Output of a DFT surrogate for real and hypothetical materials (not first-principles results)

## CuPdO2 (I41/amd, #141)
ML-HSE06 results
electronic dielectric constant: 6.63

## CaSnF4 (P4/mmm, #123)
ML-r2SCAN results
electronic contribution to the dielectric constant from r2SCAN: 2.93

## Zn5Cd2O9 (P63mc, #186)
ML-r2SCAN results
electronic dielectric constant: 5.45

## Cs2NbBr6 (Fm-3m)
ML-r2SCAN and r2SCAN+rVV10 results
electronic dielectric constant: 3.73

## tripotassium vanadate (I-42m, #121)
ML-r2SCAN results
electronic contribution to the dielectric constant from r2SCAN: 2.53

## Bi4Zr3O12 (R-3, #148)
ML-r2SCAN results
electronic contribution to the dielectric constant from r2SCAN: 5.75

## Ga2TeS2 (I41md)
ML-HSE06 results
electronic dielectric constant: 5.75

## DySc2Ga5O12 (Pnma, #62)
ML-r2SCAN+U and HSE06 results
electronic dielectric constant: 3.92

## CrHfNbO6 (P42nm, #102)
ML-HSE06 results
electronic dielectric constant: 4.96

## TeMoO6 (Amm2, #38)
ML-r2SCAN results
electronic dielectric constant: 4.85

## NaCdVO4 (Cmcm, #63)
ML-r2SCANh results
electronic dielectric constant: 3.50

## Ag3VS4 (P-43m, #215)
ML-HSEsol results
electronic dielectric constant: 4.80

## Sc3GaO6 (Cmc21, #36)
ML-r2SCAN results
electronic dielectric constant: 4.36

## Ba14In2Cu7O24 (Immm, #71)
ML-HSE06 results
electronic dielectric constant: 4.40

## Zn2AlBS4 (I-4, #82)
ML-r2SCAN results
electronic contribution to the dielectric constant from r2SCAN: 5.90

## Ca8Cr3RhV4O24 (P-1, #2)
ML-HSE06, on the structure from r2SCAN+U results
electronic dielectric constant: 6.63